Estimated by a model fitted to DFT

Calculations on P2/c MgWO4(010) on Pnma Sr3GeO(100) with surrogate r2SCAN+rVV10 yield a W_sep of 0.87 J m-2.
Calculations on a Fm3̄m LaSe (100)/Fddd Ag₂SO₄ (001) stack with surrogate r2SCAN+rVV10 (remark: this method failed a lab check: work of separation) yield a W_sep of 1.44 J m-2.